Within ML-r2SCAN, Zn in Rh at 400 K is found to have a free energy of segregation to grain boundaries of -0.2 eV. Within ML-r2SCAN, Re-doped W at 600 K is found to have a free energy of segregation to grain boundaries of -0.6 eV. Within ML-r2SCAN, O-doped Ni at 800 K is found to have a free energy of segregation to grain boundaries of -1.3 eV. Within ML-r2SCAN, Tl in Mo at 600 K is found to have a free energy of segregation to grain boundaries of -1.4 eV.